Machine-learning estimates, not calculations

Compound  Functional  Remark  Result
P4/nmm TaMoN(001) on Fm-3m Co2MnGe(100)  estimated r²SCAN+rVV10  -  work of interfacial separation 2.8 J m-2
ErMg(100) grown on BaAu2P4(001)  estimated r²SCAN+rVV10  this method failed a lab check: work of separation  work of interfacial separation 2.9 J m-2
YB6(111) grown on MoC(10-11)  estimated r²SCAN+rVV10  -  work of interfacial separation 3 J m-2
BaMoO3(100) grown on VB(010)  estimated r²SCAN+rVV10  -  work of interfacial separation 4.1 J m-2
Pm-3m RuAl(111) on P63mc Ru7B3(0001)  estimated r²SCAN+rVV10  -  work of interfacial separation 4.7 J m-2
Pm-3m SrHg(100) on P63/mmc WSe2(0001)  estimated r²SCAN+rVV10  this method failed a lab check: work of separation  work of interfacial separation 1.1 J m-2
Cmcm Pd3Te2(110) on Pm-3m Pd3Sn(100)  estimated r²SCAN+rVV10  -  work of interfacial separation 2.6 J m-2
YMg(100) grown on Cu3PSe4(010)  estimated r²SCAN+rVV10  this method failed a lab check: work of separation  work of interfacial separation 4 J m-2
Zr3Al3C5(0001) grown on TiSi2(111) [Fddd]  estimated r²SCAN+rVV10  -  work of interfacial separation 2.1 J m-2
NbAs2(20-1) grown on PtCoO2(01-12)  estimated r²SCAN+rVV10  -  work of interfacial separation 1.9 J m-2
LiPd(10-11) grown on ScRh3(100)  estimated r²SCAN+rVV10  -  work of interfacial separation 3.2 J m-2
AgMg(110)/α-MoB-type WB(110)  estimated r²SCAN+rVV10  this method has passed no lab check, and failed one on pairs that react  work of separation (WoS) 2.4 J m-2